Machine-learning estimates, not calculations

Calculations on Ga on Si's site next to interstitial N in 4H-SiC (P63mc) with ML-HSE06 hybrid DFT yield an Eb for Ga_{Si}× + N_{i}•• -> (Ga_{Si}-N_{i})•• (energy released on pairing) of 1.15 eV.

Calculations on C replacing O neighboring As replacing Ge in tetragonal germanium dioxide with surrogate HSE06 hybrid DFT yield an Eb for neutral defects (energy released on pairing) of 2.73 eV.

Calculations on an interstitial C atom neighboring Na replacing Al in α-alumina with surrogate HSE06 hybrid DFT yield an Eb for Na_{Al}′′ + C_{i}′′ -> (Na_{Al}-C_{i})′′′′ (energy released on pairing) of -0.97 eV.

With ML-predicted HSE06 hybrid DFT, we obtain for Se replacing N neighboring B replacing Ga in gallium nitride an Eb for B_{Ga}× + Se_{N}• -> (B_{Ga}-Se_{N})• (energy released on pairing) of 0.83 eV.